- NbYZn2N4 [I-42m, #121]: ML-r2SCAN r2SCAN high-frequency relative permittivity 6.83
- Gd4B4O11F2 [C2/c, #15]: ML-HSE06 ε∞ 3.29
- Zr2CrNaF11 [C2/m, #12]: ML-r2SCAN+U and HSE06 ε∞ 2.10
- Hf2In2O7 [C2/m, #12]: ML-HSE06 ε∞ 3.48
- PtYAsO6 [P-31c, #163]: ML-HSE06, on the structure from r2SCANh high-frequency dielectric constant (HSE06) 4.32
- ZrCu2O3 [Cm, #8]: ML-r2SCAN ε∞ 5.67
- Ga2TeSe2 [I41md]: ML-r2SCAN r2SCAN high-frequency relative permittivity 6.42
- TaLi3SeS3 [R3m, #160]: ML-r2SCAN r2SCAN high-frequency relative permittivity 3.34
- Hf3N4 [Pnma]: ML-r2SCAN r2SCAN high-frequency relative permittivity 8.9
- CuRbCsN [Pmn2_1, #31]: ML-r2SCAN r2SCAN high-frequency relative permittivity 5.47
- Zn19Mg7Cu2Te27 [Imm2, #44]: ML-r2SCAN r2SCAN high-frequency relative permittivity 7.18
- Mg3PtSe8B2 [C2/m, #12]: ML-HSE06 ε∞ 7.74
- Pu3AgK2O12 [P2_1/m, #11]: ML-r2SCAN+U and HSE06 ε∞ 4.40
- Ni2Co3Cr3Na6O16 [P1, #1]: ML-HSE06 ε∞ 4.73
- Gd2Sc3Ga3O12 [C2/c]: ML-HSE06 ε∞ 3.78
- Mg3WN4 [F-43m]: ML-r2SCAN r2SCAN high-frequency relative permittivity 4.70
- Ga2SiO5 [C2/c, #15]: ML-r2SCAN r2SCAN high-frequency relative permittivity 3.46
- ordered Hg0.25Zn0.75Te [P-4m2, #115]: ML-r2SCAN and r2SCAN+rVV10 ε∞ 8.8
- Rh2Ge2O7 [C2/m, #12]: ML-r2SCAN r2SCAN high-frequency relative permittivity 5.40
- KFeP2O7 [P21/c]: ML-PBEsol+U ε∞ 3.22
- Al2GaLi3O6 [C2/m, #12]: ML-HSE06 ε∞ 3.03
- Hg2Zn2Te3Se [C2]: ML-HSEsol ε∞ 9.0
- CdPrRbSe3 [Cmcm, #63]: ML-r2SCAN and r2SCAN+rVV10 ε∞ 5.21
- C4H6ClN3O4 [P2_1/c, #14]: ML-r2SCAN ε∞ 2.73